Surrogate-model predictions

When Ir3Si (001) on Pt2Si (100) is calculated with ML-estimated r2SCAN+rVV10, the work of separation (WoS) is 4.1 J m⁻².

When LaSe (100) on ThN (111) is calculated with ML-estimated r2SCAN+rVV10, the work of separation (WoS) is 1.6 J m⁻².

When As (0001) on PrHg (111) is calculated with ML-estimated r2SCAN+rVV10, the work of separation (WoS) is 1.8 J m⁻².

When BaAg2 (011) on Pt (111) is calculated with ML-estimated r2SCAN+rVV10, the work of separation (WoS) is 2.6 J m⁻².

We ran ML-estimated r2SCAN+rVV10 on a Ce (111)/W2C (111) stack (remark: this method has passed no lab check, and failed one on pairs that react) and found that its interfacial cleavage energy is 3.7 J m⁻².

We ran ML-estimated r2SCAN+rVV10 on WTe2 (001) on PtSi (100) and found that its work of separation (WoS) is 0.7 J m⁻².

We ran ML-estimated r2SCAN+rVV10 on P4/nmm CuMnAs(100) on Fm-3m Ag(110) and found that its work of separation (WoS) is 1.9 J m⁻².

When Nb(110) on TaSi2(11−21) (C40 structure) is calculated with ML-estimated r2SCAN+rVV10 (remark: this method has passed no lab check, and failed one on pairs that react), the interfacial cleavage energy is 4.2 J m⁻².

We ran ML-estimated r2SCAN+rVV10 on a Ru (0001)/V2O5 (001) stack (remark: this method failed a lab check: a work of adhesion's change between two substrates) and found that its interfacial cleavage energy is 1.2 J m⁻².

We ran ML-estimated r2SCAN+rVV10 on HfB12 (110) on Lu (10-10) and found that its work of separation (WoS) is 5.4 J m⁻².

When PdCoO2 (0001) on Li3P (0001) is calculated with ML-estimated r2SCAN+rVV10 (remark: this method failed a lab check: work of separation), the work of separation (WoS) is 2.6 J m⁻².

We ran ML-estimated r2SCAN+rVV10 on P63mc InN(10-10) on P63mc GaN(11-20) and found that its work of separation (WoS) is 2 J m⁻².

We ran ML-estimated r2SCAN+rVV10 on Pm-3m YbPd(111) on P63/mmc ScTe(10-10) and found that its work of separation (WoS) is 1.3 J m⁻².

We ran ML-estimated r2SCAN+rVV10 on Ta2Ni (211) on Nb (110) and found that its work of separation (WoS) is 4.6 J m⁻².

We ran ML-estimated r2SCAN+rVV10 on tetragonal YSi2 (103) on Rh (110) and found that its work of separation (WoS) is 4.8 J m⁻².

When AuZn (110) on TaB (001) is calculated with ML-estimated r2SCAN+rVV10, the work of separation (WoS) is 3.3 J m⁻².

We ran ML-estimated r2SCAN+rVV10 on Fm-3m NiSi2(111) on Pnnm CuSe2(010) and found that its work of separation (WoS) is 1 J m⁻².

When Bi2TeO6 (110) on NiCl2 (0001) is calculated with ML-estimated r2SCAN+rVV10, the work of separation (WoS) is 0.3 J m⁻².

When PtSb (10-10) on VB2 (10-11) is calculated with ML-estimated r2SCAN+rVV10, the work of separation (WoS) is 1.5 J m⁻².

When CrB4 (100) on rhombohedral MoS2 (0001) is calculated with ML-estimated r2SCAN+rVV10 (remark: this method failed a lab check: work of separation), the work of separation (WoS) is 1.8 J m⁻².

We ran ML-estimated r2SCAN+rVV10 on TaIrTe4 (001) on NiSb (10-11) and found that its work of separation (WoS) is 1.2 J m⁻².

When ZrMo2 (100) on CaI2 (0001) is calculated with ML-estimated r2SCAN+rVV10 (remark: this method failed a lab check: work of separation), the work of separation (WoS) is 0.5 J m⁻².

We ran ML-estimated r2SCAN+rVV10 on Fm-3m TiN(100) on P-3m1 TiSe2(0001) and found that its work of separation (WoS) is 1.2 J m⁻².

We ran ML-estimated r2SCAN+rVV10 on Co2AlSi2 (11-20) on Zr5Ge3 (10-10) and found that its work of separation (WoS) is 3.9 J m⁻².